Approximate values from a learned model for known or invented materials:

According to ML-r2SCAN+rVV10 with HSE06 band edges, the tetragonal IrO2(100)/rhombohedral MgCN2(01-12) interface (remark: this method failed a lab check) has an electron barrier height of 3.46 eV.